Machine-learning estimates, not calculations

At the ML-estimated DFT (r2SCAN) level, tellurium interstitial migration in θ-Al2O3 (-2 charge state) shows a migration barrier of 1.23 eV.

At the ML-predicted hybrid DFT (HSE06) level, the Sr_Si–N_O pair in α-quartz SiO2 (remark: shallow levels aren't counted) shows a transition level below conduction band (0/-1) of 4.71 eV.

According to ML-predicted hybrid DFT (HSE06), the Lu_Hf–Cu_Hf pair in monoclinic HfO2 (space group #14) has a binding energy (positive if they attract) (Cu_Hf(-1) + Lu_Hf(-1) → Cu_Hf–Lu_Hf(-2)) of 0.18 eV.

At the surrogate hybrid DFT (HSE06) level, the Ge_C–B_C pair in 4H-SiC shows a binding energy (positive if they attract) (Fermi level at the conduction band's bottom) of 0.03 eV.

According to ML-predicted hybrid DFT (HSE06), Cl on C's site next to interstitial Li in C (space group Fd-3m) (remark: shallow levels aren't counted) has a transition level above valence band (+2/+1) of 2.11 eV.

According to surrogate hybrid DFT (HSE06), the Be_i–Ga_O pair in baddeleyite (ZrO2) has a binding energy (positive if they attract) (Ga_O(+5) + Be_i(+2) → Ga_O–Be_i(+7)) of -1.16 eV.

According to ML-predicted hybrid DFT (HSE06), Cl on N's site next to a vacancy of Ga in wurtzite GaN (space group P63mc) has a binding energy (positive if they attract) (Cl_N(+2) + v_Ga(-3) → Cl_N–v_Ga(-1)) of 4.7 eV.

According to ML-hybrid DFT (HSE06), the Li_Si–La_Zr pair in zircon-type ZrSiO4 has a binding energy (positive if they attract) (Fermi level at mid-gap) of -0.84 eV.

According to ML-hybrid DFT (HSE06), the Ta_Hf–Re_Zr pair in HfZrO4 (space group #7) (alloy with ordered site occupancy) has a binding energy (positive if they attract) (Re_Zr(-1) + Ta_Hf(+1) → Re_Zr–Ta_Hf(0)) of 0.4 eV.

At the surrogate hybrid DFT (HSE06) level, Cu on Mo's site next to Ti on Mo's site in 2H-MoS2 (space group P63/mmc) (remark: shallow levels aren't counted) shows a transition level above valence band (-1/-2) of 0.65 eV.

According to ML-predicted hybrid DFT (HSE06), the S_N–In_Al pair in wurtzite AlN (space group #186) has a binding energy (positive if they attract) (between neutral defects) of 0.2 eV.

At the estimated hybrid DFT (HSE06) level, Cl on Ge's site next to interstitial Mn in diamond-cubic Ge (space group Fd-3m) shows a binding energy (positive if they attract) (Cl_Ge(+1) + Mn_i(+1) → Cl_Ge–Mn_i(+2)) of 1.2 eV.

According to estimated hybrid DFT (HSE06), the Ni_i–Cl_O pair in bixbyite Y2O3 (remark: shallow levels aren't counted) has a transition level above valence band (0/-1) of 5.06 eV.

According to surrogate hybrid DFT (HSE06), a pair made of a substitutional K impurity at the Zn site and a substitutional F impurity at the O site in monoclinic indium gallium zinc oxide (InGaZnO4) (space group P2/m, no. 10) (an ordered alloy) has a binding energy (positive if they attract) (between neutral defects) of 3.19 eV.

According to ML-estimated hybrid DFT (HSE06), the Ni_La–C_O pair in hexagonal La2O3 has a binding energy (positive if they attract) (C_O(+4) + Ni_La(-1) → C_O–Ni_La(+3)) of 2.61 eV.

At the ML-estimated hybrid DFT (HSE06) level, the W_B–Al_B pair in hexagonal BN (remark: shallow levels aren't counted) shows a transition level above valence band (-1/-2) of 5.44 eV.

At the estimated hybrid DFT (HSE06) level, Ge on O's site next to Sn on Ge's site in rutile GeO2 (space group P42/mnm) (remark: shallow levels aren't counted) shows a transition level above valence band (+6/+4) of 0.63 eV.

At the ML-estimated hybrid DFT (HSE06) level, the Na_Ti–F_O pair in rutile TiO2 shows a binding energy (positive if they attract) (F_O(+1) + Na_Ti(-3) → F_O–Na_Ti(-2)) of 0.35 eV.

At the estimated hybrid DFT (HSE06) level, the K_i–B_Si pair in Si2N2O (space group #36) (remark: shallow levels aren't counted) shows a transition level above valence band (+1/0) of 0.62 eV.

At the estimated hybrid DFT (HSE06) level, Ag on Si's site next to Cr on Si's site in diamond cubic Si (space group Fd-3m) shows a binding energy (positive if they attract) (between neutral defects) of 1.42 eV.

At the ML-estimated hybrid DFT (HSE06) level, the F_i–Ge_Ga pair in beta-Ga2O3 (space group #12) shows a binding energy (positive if they attract) (Ge_Ga(+1) + F_i(-1) → Ge_Ga–F_i(0)) of 0.49 eV.

At the ML-hybrid DFT (HSE06) level, the Ta_Zn–Cl_O pair in B4 ZnO (remark: shallow levels aren't counted) shows a transition level below conduction band (+4/+3) of 1.1 eV.

According to ML-predicted DFT (r2SCAN), tantalum interstitial migration in rhombohedral YOF (+5 charge state) has a migration barrier of 2.65 eV.

At the estimated hybrid DFT (HSE06) level, the V_O–S_O pair in wurtzite BeO (space group #186) shows a binding energy (positive if they attract) (S_O(0) + v_O(-2) → S_O–v_O(-2)) of 1.22 eV.